Values estimated by a neural network for possibly hypothetical materials (not simulated directly):

ML-HSE06 gives a germanium-site vacancy in SnGeTe<sub>2</sub> (R3m, no. 160) (remark: further charges may be stable) a transition level ε(0/−) measured from the VBM of 0.01 eV.
ML-r²SCAN+rVV10 with HSE06 band edges predicts that C on Sb's site in Ba3Ca3Sb2N2 (P63/mmc) (remark: further charges may be stable) has a transition level ε(0/−) measured from the VBM of 0.74 eV.
ML-HSE06 predicts that Ta on Ga's site in GaTaO4 (P2/c) (remark: further charges may be stable) has a transition level ε(0/−) measured from the VBM of 4.95 eV.
ML-r²SCAN with HSE06 band edges gives nitrogen on the oxygen site in calcium metasilicate (CaSiO<sub>3</sub>) (C2/c, no. 15) (remark: further charges may be stable) a transition level ε(0/−) measured from the VBM of 2.28 eV.
ML-r²SCAN+rVV10 with HSE06 band edges gives N on S's site in Tl2SiS3 (P-1) (remark: further charges may be stable) a transition level ε(0/−) measured from the VBM of 0.51 eV.
ML-r²SCAN with HSE06 band edges gives silicon on the antimony site in MgSb<sub>4</sub> (P4<sub>1</sub>2<sub>1</sub>2, no. 92) (remark: further charges may be stable) a transition level ε(0/−) measured from the VBM of 0.07 eV.
ML-r²SCAN with HSE06 band edges predicts that an oxygen-site vacancy in Sc<sub>2</sub>NpO<sub>3</sub>F<sub>3</sub> (Pm, no. 6) (remark: further charges may be stable) has a transition level ε(0/−) measured from the VBM of 2.60 eV.
ML-r²SCAN with HSE06 band edges predicts that a calcium-site vacancy in PaCaTl<sub>2</sub>Te<sub>4</sub> (P2/m, no. 10) (remark: further charges may be stable) has a transition level ε(0/−) measured from the VBM of 0.14 eV.
ML-r²SCAN with HSE06 band edges gives bismuth on the germanium site in Ge<sub>7</sub>Si<sub>25</sub> (P1, no. 1) (remark: further charges may be stable) a transition level ε(0/−) measured from the VBM of 1.08 eV.
ML-HSE06 gives chromium on the nickel site in NiCa<sub>2</sub>N<sub>2</sub> (I4/mmm, no. 139) (remark: further charges may be stable) a transition level ε(0/−) measured from the VBM of 1.55 eV.
ML-HSE06 predicts that P on O's site in Sm2Ti2O5S2 (I4/mmm) (remark: further charges may be stable; 4f levels left out) has a transition level ε(0/−) measured from the VBM of 0.89 eV.
ML-HSE06 predicts that the fluorine self-interstitial in CuSrSF (P4/nmm, no. 129) (remark: further charges may be stable) has a transition level ε(0/−) measured from the VBM of 0.38 eV.